Estimated by a model fitted to DFT

baddeleyite-type hafnium(IV) oxide, N substitutional on O next to a P substitutional on Hf | ML-HSE06 | association energy ((N_O–P_Hf)[−4] formed from N_O[−1] + P_Hf[−3], > 0 is attractive) -0.5 eV
Si (elemental silicon), substitutional S dopant next to the K interstitial | ML-predicted HSE06 | association energy (Fermi energy at mid-gap, > 0 is attractive) 0.38 eV
AlAs (aluminium arsenide), I substitutional on As next to an As-site vacancy | estimated HSE06 (remark: shallow levels aren't counted) | E_c − ε(+3/+1) 1.5 eV
fluorite ceric oxide, Sr substitutional on Ce next to the Cl interstitial | estimated HSE06 | association energy ((Sr_Ce–Clᵢ)[−2] formed from Sr_Ce[−2] + Clᵢ[0], > 0 is attractive) 0.66 eV
rutile tin(IV) oxide (P4₂/mnm, no. 136), Al substitutional on Sn next to the Cr interstitial | ML-estimated HSE06 (remark: shallow levels aren't counted) | ε(+1/0) − E_v 2.82 eV
wurtzite ZnO (P63mc), Cl on O's site next to interstitial Li | estimated HSE06 | association energy (Fermi energy at mid-gap, > 0 is attractive) -0.43 eV
low quartz (silicon(IV) oxide), Ga substitutional on Si next to a Te substitutional on O | ML-predicted HSE06 (remark: shallow levels aren't counted) | ε(+3/+1) − E_v 1.01 eV
beta-gallium sesquioxide, Zr substitutional on Ga next to the Cu interstitial | estimated HSE06 | association energy (neutral pair from neutral constituents, > 0 is attractive) 0.92 eV
diamond-cubic carbon (Fd3̄m, no. 227), V_C-mediated Ni_C diffusion, neutral charge state | estimated r²SCAN | migration barrier 7.78 eV
Si₂N₂O (disilicon dinitride oxide) (Cmc2₁, no. 36), antisite O on the N sublattice next to a W substitutional on Si | ML-HSE06 | association energy ((O_N–W_Si)[0] formed from O_N[0] + W_Si[0], > 0 is attractive) 1.8 eV
corundum (aluminum(III) oxide), Cd substitutional on Al next to an In substitutional on Al | ML-HSE06 | association energy (Fermi energy at the conduction band edge, > 0 is attractive) -0.5 eV
monoclinic zirconium(IV) oxide (P2₁/c, no. 14), interstitial Ti (Tiᵢ) diffusion, 3+ charge state | estimated r²SCAN | migration barrier 2.41 eV
beta-Si3N4 (P63/m), Re on Si's site next to Ti on Si's site | ML-estimated HSE06 (remark: shallow levels aren't counted) | ε(−1/−2) − E_v 4.68 eV
h-boron nitride, antisite B on the N sublattice next to a Sc substitutional on B | estimated HSE06 (remark: shallow levels aren't counted) | ε(−1/−2) − E_v 4.4 eV
GaN (gallium mononitride), Ag substitutional on Ga next to the Li interstitial | surrogate HSE06 | association energy (neutral pair from neutral constituents, > 0 is attractive) 3.16 eV
cubic Sc2O3 (Ia-3), Ag on Sc's site next to interstitial H | ML-HSE06 (remark: shallow levels aren't counted) | ε(0/−1) − E_v 1.64 eV